Machine-learning estimates for known or invented materials

ML-r2SCAN meta-GGA predicts that Al₃In₄MgSr₂ (P-4m2) has a bulk modulus of 47.6 GPa.
ML-r2SCAN meta-GGA gives Os₅LaP₃ (Cmcm) a bulk modulus of 244 GPa.